Estimated by a model fitted to DFT

Crystal; Symmetry; System; Theory; Remark; Result
4H-SiC; -; nearest-neighbour pair of the Ga_C substitutional defect and a single F interstitial; ML-estimated HSE06; shallow levels aren't counted; +2/+1 ionization level above the VBM 0.56 eV
In0.5Ga0.5As, with In and Ga in alternate (001) planes (the real alloy is mostly random); -; Re in place of one Ga atom next to a C_i interstitial; ML-estimated HSE06; shallow levels aren't counted; transition level above valence band (+2/+1) 0.12 eV
monoclinic ZrO2; -; one Se atom in place of a host O atom and a vacant O site side by side; ML-predicted HSE06; -; binding energy of the complex formed via Se_O(+4) + v_O(+2) → Se_O–v_O(+6) -0.64 eV
w-AlN; -; C substituting for N adjacent to the W-on-Al substitution; ML-estimated HSE06; -; binding energy associated with C_N(-1) + W_Al(-1) → C_N–W_Al(-2) -0.11 eV
2H-MoS2; P63/mmc; Sc_Mo-V_S complex; ML-predicted HSE06; shallow levels aren't counted; energy of the 0/-1 transition above the valence band top 0.07 eV
HfO2; -; As_int, q = +5, monoclinic; ML-r2SCAN; -; diffusion barrier 2.86 eV
BeO; -; -1 state of vacancy-mediated Lu_Be (V_Be partner), wurtzite; ML-r2SCAN; -; migration enthalpy 2.5 eV
crystalline InGaZnO4, with Ga and Zn ordered in rows; -; nearest-neighbor pair of a Mg_Ga substitution and Hf replacing a Ga atom; ML-estimated HSE06; -; charge-conserving binding energy for Hf_Ga(+1) + Mg_Ga(0) → Hf_Ga–Mg_Ga(+1) 0.18 eV
MgO; Fm-3m; Ni at a Mg site next to a H atom at an interstitial site; estimated HSE06; shallow levels aren't counted; +1/0 ionization level above the VBM 4.34 eV
rhombohedral LaAlO3; R-3c; substitutional Y on the Al sublattice beside Re on the La site; ML-predicted HSE06; shallow levels aren't counted; 0/-1 ionization level above the VBM 4.33 eV
bulk hexagonal BN; -; Be_B-Fe_B complex; estimated HSE06; -; binding energy of the pair in charge state -1 0.25 eV
anatase (TiO2); -; vacancy left by a missing Ti atom adjacent to In substituting for Ti; estimated HSE06; -; complex binding energy, In_Ti(-1) + v_Ti(0) → In_Ti–v_Ti(-1) 0.27 eV
germanium; -; Ti_Ge-Cr_i complex; ML-estimated HSE06; shallow levels aren't counted; energy of the +1/0 transition above the valence band top 0.73 eV
antiferrodistortive SrTiO3; -; 1NN complex of substitutional W on the Sr site with N occupying one O site; estimated HSE06; -; binding energy (positive if they attract) (N_O(-1) + W_Sr(+3) → N_O–W_Sr(+2)) 0.77 eV
HfZrO4; Pc; complex of substitutional W on the Zr site and the Sr-on-Hf substitution at nearest-neighbour separation, an ordered alloy; ML-estimated HSE06; shallow levels aren't counted; energy of the 0/-1 transition above the valence band top 3.49 eV
zinc-blende ZnS; -; first-neighbour pair formed by one Si atom in place of a host Zn atom and the C interstitial; ML-estimated HSE06; shallow levels aren't counted; E(+1/0) − E_VBM 1.63 eV
GaSb; F-43m; Zr_int in the +2 charge state, zinc-blende; ML-estimated r2SCAN; -; migration barrier 1.52 eV
α-quartz SiO2; -; F at an interstitial site immediately neighbouring Y substituting for Si; estimated HSE06; shallow levels aren't counted; -1/-2 level, VBM-referenced 3.58 eV
silicon; -; Ag on the Si site next to Te replacing a Si atom; ML-HSE06; -; pair binding energy for a Fermi level at the valence band's top 0.82 eV
β-Ga2O3; -; complex of substitutional Li on the Ga site and Ba occupying one Ga site at nearest-neighbour separation; ML-estimated HSE06; -; binding energy (positive if they attract) (Fermi level at the host's own trapped hole's level) 1.63 eV
cubic diamond (C); -; B_C-H_i complex; estimated HSE06; shallow levels aren't counted; thermodynamic charge transition level (0/-1) from the valence band 3.82 eV
zinc-blende GaAs; -; one Mn atom in an interstitial position directly beside Te at a site normally held by As; surrogate HSE06; shallow levels aren't counted; +2/+1 charge-state transition energy above the VBM 0.55 eV
corundum (Al2O3); -; first-neighbour pair formed by a single Li atom replacing Al and an interstitial C atom; ML-estimated HSE06; -; binding energy of the pair in charge state +2 4.51 eV
rock-salt TiC; -; Pt on Ti moving with a neighbouring V_Ti; ML-r2SCAN; -; hopping barrier for long-range diffusion 5.05 eV
zinc-blende AlAs; -; nearest-neighbor pair of substitutional Ca on the Al sublattice and Ca in place of one Al atom; surrogate HSE06; -; binding energy (positive if they attract) (Ca_Al(0) + Ca_Al(+1) → Ca_Al–Ca_Al(+1)) 0.25 eV
wurtzite GaN; -; complex of Cd substituting for Ga and substitutional Y on the Ga sublattice; ML-estimated HSE06; -; complex binding energy for total charge -1 0.01 eV
zinc-blende CdTe; -; nearest-neighbor pair of Y replacing a Cd atom and a Cd atom occupying a Te site; estimated HSE06; shallow levels aren't counted; transition level above valence band (+1/0) 1.5 eV
zincite (ZnO); -; interstitial Li atom adjacent to an extra N atom between lattice sites; ML-HSE06; -; pair binding energy (Li_i(+1) + N_i(0) → Li_i–N_i(+1)) 0.39 eV
ZnTe; F-43m; Lu on Zn's site next to a vacancy of Zn; ML-estimated HSE06; -; pair binding energy (Lu_Zn(+1) + v_Zn(-2) → Lu_Zn–v_Zn(-1)) 0.83 eV
zinc-blende ZnSe; F-43m; complex of one H atom in an interstitial position and one Ca atom in place of a host Zn atom at nearest-neighbour separation; ML-estimated HSE06; -; binding energy (positive if they attract) (between neutral defects) 0.15 eV
SiGe, ordered as zinc blende (the real alloy is random); -; In on Ge's site next to P on Si's site; ML-estimated HSE06; -; energy lowering upon pairing, In_Ge(-1) + P_Si(+1) → In_Ge–P_Si(0) 0.72 eV